Please note that all values here are machine-learned estimates of the indicated method's results, not actual calculations or measurements. Some random noise has been added.

With the ML-r2SCAN+rVV10 functional, the relaxed work of separation (cost per unit area of detaching the film, with the impurity on the more favourable face) for the Zn(0001)-on-CrB-type NbB(111) interface carrying Si impurities at 3.6e14 cm⁻² (remark: this method has passed no lab check, and failed one on pairs that react) works out to about 1.8 J/m2.
The entry for the interface between Al(111) and Ti-ended aluminium diboride-type TiB2(0001) containing 9.0e14 atoms/cm² of Mn (remark: not checked against measurements) records the ML-r2SCAN film-substrate work of separation (including relaxation, with the impurity remaining on the surface where it is more stable) as 4.79 J/m2.
Applied to the Cu(111)/spinel-type MgGa2O4(001) interface after the addition of 5.8 atoms/nm² of B (remark: not checked against measurements), ML-r2SCAN gives the relaxed adhesion energy (work per area to split the interface, minimized over which surface keeps the impurity) as 1.0 J/m2.
The predicted relaxed work of separation (impurity left on the energetically preferred surface) for Ni(111) bonded to Hf-ended SrHfO3(010) (orthorhombic perovskite structure) with a sheet density of 3.0e14 B atoms per cm² in between (remark: not checked against measurements), using ML-r2SCAN, is 1.83 J/m².
Entry for Au(111) on TaSi2(11-21) (C40 structure) with C impurities at 1.1e15 cm⁻² between them (remark: not checked against measurements): ML-r2SCAN relaxed separation energy per unit area = 0.6 J/m².
[ML-r2SCAN+rVV10] The relaxed work of adhesion for an overlayer of Pd(001) on delafossite-type PdCoO2(01-12) with S at a dose of 1.2e15 cm^-2 at the buried interface (remark: this method has passed no lab check, and failed one on pairs that react) is 1.1 J/m².
The ML-r2SCAN prediction for the relaxed separation energy per unit area of the interface between Pd(111) and tetragonal zirconia-type ZrO2(001) containing an amount of Cr equivalent to 0.25 ML (remark: not checked against measurements) is 1.1 J/m2.
We consider the Bi(0001)/V-ended 211 MAX-type V2AlC(0001) boundary decorated with 1.3e15 C atoms per square centimetre (remark: this method has passed no lab check, and failed one on pairs that react), for which the ML-r2SCAN+rVV10 relaxed separation work is about 0.5 J/m².
Density functional theory with ML-r2SCAN+rVV10 puts the interfacial work of separation (both surfaces relaxed, impurity retained by the one that binds it more strongly) for the Pb(111)/B-ended VB2(0001) (aluminium diboride structure) interface after the addition of Cl impurities at 5.8e14 cm⁻² (remark: this method has passed no lab check, and failed one on pairs that react) at 0.5 J/m².
Within the ML-r2SCAN+rVV10 approximation, the relaxed separation work (lower of the values for leaving the impurity on the film or on the substrate) for the Bi(0001)/Fe2P-type Pd2Si(0001) junction incorporating S at a dose of 1.0e15 cm^-2 (remark: this method has passed no lab check, and failed one on pairs that react) takes the value 0.7 J/m².
The ML-r2SCAN+rVV10 functional places the relaxed work of separation for Ag(111) on α-MoB-type MoB(110) with an amount of B equivalent to 0.33 ML where the two meet (remark: this method has passed no lab check, and failed one on pairs that react) at 2.3 J/m².
When a film of AgMg(110) on In2O3(110) (bixbyite structure) with 7.6 Ti atoms per square nanometre at the interface (remark: this method failed a lab check: a work of adhesion's change between two substrates) is treated with ML-r2SCAN+rVV10, the relaxed film-substrate work of separation is 1.0 J/m².
Within ML-r2SCAN+rVV10, the relaxed interfacial work of separation for CuAl2-type Ni2B(112) covered first with N at 1.10 monolayer coverage and then with Au(001) (remark: this method has passed no lab check, and failed one on pairs that react) comes to 0.7 J/m2.
As for MoSi2(001) (molybdenum disilicide structure) coated with Pb(111), with 2.9e14 atoms/cm² of S at the boundary (remark: not checked against measurements), the relaxed work of separation with ML-r2SCAN comes out at 0.4 J/m².
For NiAl(110) on ζ-Fe2N-type Mo2C(111) with F at a coverage of 1/3 ML between them (remark: not checked against measurements), the relaxed separation energy per unit area at the ML-r2SCAN level of theory is 0.7 J/m2.
